Surrogate-model predictions

We ran ML-HSE06 on a single H interstitial directly beside Ca on the Zr sublattice in Hf0.5Zr0.5O2 in hafnia's polar orthorhombic form, with Hf and Zr in alternate (001) planes (remark: shallow levels aren't counted) and found that its ε(+1/-1) measured down from the conduction band edge is 4.56 eV.
We ran ML-estimated HSE06 on a F atom at an interstitial site next to interstitial N in α-quartz SiO2 (remark: shallow levels aren't counted) and found that its energy of the 0/-1 transition below the conduction band bottom is 3.1 eV.
We ran ML-HSE06 on calcium on the gallium site paired with a niobium atom occupying a gallium site in zinc-blende GaSb in F-43m (remark: shallow levels aren't counted) and found that its distance of the 0/-1 level below the conduction band is 0.72 eV.
We ran ML-estimated HSE06 on a N_i interstitial beside In in place of one Si atom in hafnon, HfSiO4 (remark: shallow levels aren't counted) and found that its E_C − ε(0/-1) is 4.02 eV.
We ran surrogate HSE06 on a complex of a vacancy on the Zn sublattice and a single W atom replacing Zn at nearest-neighbour separation in zinc-blende ZnS (remark: shallow levels aren't counted) and found that its transition level below conduction band (+2/0) is 3.19 eV.
When the F_N-Be_i complex in wurtzite GaN is calculated with ML-predicted HSE06 (remark: shallow levels aren't counted), the distance of the +2/0 level below the conduction band is 0.26 eV.
When Sn in place of one In atom beside P at an In site in InGaZnO4 in P2/m (an ordered alloy) is calculated with ML-estimated HSE06 (remark: shallow levels aren't counted), the +3/+1 transition level relative to the CBM (downward) is 0.48 eV.
When a nearest-neighbor pair of a Te_S substitution and Cl substituting for S in 2H-MoS2 is calculated with surrogate HSE06 (remark: shallow levels aren't counted), the distance of the +1/0 level below the conduction band is 0.51 eV.
When As substituting for Zr paired with substitutional Mg on the Zr sublattice in monoclinic ZrO2 is calculated with ML-estimated HSE06 (remark: shallow levels aren't counted), the E_C − ε(+1/-1) is 3.89 eV.
When Ba on Hf's site next to P on Hf's site in monoclinic HfO2 in P21/c is calculated with ML-predicted HSE06 (remark: shallow levels aren't counted), the E_C − ε(+2/+1) is 5.19 eV.
When an yttrium atom occupying a zinc site next to a nickel interstitial in wurtzite ZnO in P63mc is calculated with ML-estimated HSE06 (remark: shallow levels aren't counted), the distance of the +3/+2 level below the conduction band is 2.15 eV.
When As on O's site next to P on Al's site in θ-Al2O3 is calculated with estimated HSE06 (remark: shallow levels aren't counted), the +2/+1 thermodynamic level below the CBM is 4.98 eV.
We ran ML-HSE06 on a nearest-neighbor pair of a N_i interstitial and Hf replacing a Si atom in 3C-SiC (remark: shallow levels aren't counted) and found that its depth of the +1/0 level below the CBM is 1.28 eV.